Surrogate-model predictions

Calculations on P42/mnm CrO2(100) on P3121 Te(10-10) with surrogate r2SCAN+rVV10 (remark: this method failed a lab check: work of separation) yield a work of separation of 0.58 J/m². With surrogate r2SCAN+rVV10, we obtain for cubic HfRu(100) on a hexagonal Pt2B(0001) substrate a work of separation of 5.13 J/m². With surrogate r2SCAN+rVV10, we obtain for CsCl-type YbIn(110) on a rhombohedral Cs2O(0001) substrate (remark: this method failed a lab check: work of separation) a work of separation of 0.6 J/m². Calculations on tetragonal Sn(100) on a tetragonal SrS2(112) substrate with surrogate r2SCAN+rVV10 (remark: this method failed a lab check: work of separation) yield a work of separation of 0.63 J/m². With surrogate r2SCAN+rVV10, we obtain for a CuPd(110) coating on Zr-terminated ZrB2(0001) (aluminium diboride structure) (remark: this method has passed no lab check, and failed one on pairs that react) a work of separation of 4.63 J/m². Calculations on TiN(001) on N-ended Ti3AlN(111) (antiperovskite structure) with surrogate r2SCAN+rVV10 (remark: this method has passed no lab check, and failed one on pairs that react) yield a work of separation of 2.14 J/m². Calculations on tetragonal WSi2(110) on an α-Mg3Sb2(10-11) substrate with surrogate r2SCAN+rVV10 (remark: this method failed a lab check: work of separation) yield a work of separation of 1.54 J/m². With surrogate r2SCAN+rVV10, we obtain for a Cr(110) coating on C(110) (diamond structure) (remark: this method failed its lab check) a work of separation of 5.85 J/m². Calculations on fcc Ag(110) on a monoclinic Bi2O3(10-1) substrate with surrogate r2SCAN+rVV10 (remark: this method failed a lab check: work of separation) yield a work of separation of 0.6 J/m². Calculations on a La(001) coating on Pd-terminated PdCoO2(0001) (delafossite structure) with surrogate r2SCAN+rVV10 (remark: this method has passed no lab check, and failed one on pairs that react) yield a work of separation of 4.42 J/m². With surrogate r2SCAN+rVV10, we obtain for R32 Ni3S2(10-11) on I4/mmm Ca2ZnN2(001) (remark: this method failed a lab check: work of separation) a work of separation of 0.99 J/m². Calculations on Pnma PdGe(101) on F-43m CuI(111)A with surrogate r2SCAN+rVV10 (remark: this method failed a lab check: work of separation) yield a work of separation of 0.85 J/m². Calculations on hexagonal YB2(10-10) on a tetragonal BaTiO3(210) substrate with surrogate r2SCAN+rVV10 (remark: this method failed a lab check: work of separation) yield a work of separation of 3.05 J/m². With surrogate r2SCAN+rVV10, we obtain for Pm-3m NdHg(111) on R-3c LaAlO3(0001) (remark: this method failed a lab check: work of separation) a work of separation of 1.42 J/m². With surrogate r2SCAN+rVV10, we obtain for a Be(0001) coating on Ca-terminated CaZrO3(010) (orthorhombic perovskite structure) (remark: this method failed a lab check: a work of adhesion's change between two substrates) a work of separation of 1.31 J/m². With surrogate r2SCAN+rVV10, we obtain for cubic Pd3Sn(100) on an orthorhombic BiTi8O7(010) substrate a work of separation of 2.88 J/m². With surrogate r2SCAN+rVV10, we obtain for tetragonal AlInP2(100) [zincblende (110)] on a half-Heusler VFeSb(110) substrate a work of separation of 2.58 J/m². Calculations on MAX-phase Ti2GaN(10-10) on a cubic InSb(110) substrate with surrogate r2SCAN+rVV10 (remark: this method failed a lab check: work of separation) yield a work of separation of 1.05 J/m². With surrogate r2SCAN+rVV10, we obtain for P212121 BeO2H2(001) on Fm-3m NaF(100) a work of separation of 0.43 J/m². Calculations on fcc Pt(100) on a SiO2(001) (P41212) substrate with surrogate r2SCAN+rVV10 (remark: this method failed a lab check: work of separation) yield a work of separation of 1.72 J/m². Calculations on orthorhombic SiSe2(010) on a cubic KCl(110) substrate with surrogate r2SCAN+rVV10 yield a work of separation of 0.2 J/m². Calculations on α-V2C(010) on a rhombohedral MgAl2Se4(0001) substrate with surrogate r2SCAN+rVV10 (remark: this method failed a lab check: work of separation) yield a work of separation of 1.03 J/m². With surrogate r2SCAN+rVV10, we obtain for cubic BaNbO3(110) on a C15 ScNi2(111) substrate a work of separation of 2.13 J/m². Calculations on cubic CoSi(110) on a zinc-blende AlSb(110) substrate with surrogate r2SCAN+rVV10 (remark: this method failed a lab check: work of separation) yield a work of separation of 1.62 J/m².